Within ML-DFT-r2SCAN, VTlY$_{3}$O$_{5}$F$_{5}$ in No. 11 is found to have an E$_{f}$ of -3.56 eV/atom.
Ga6Sb2Au2S3F16 in P212121 was studied in ML-r2SCAN+rVV10, where its E$_{f}$ equals -2.14 eV/atom.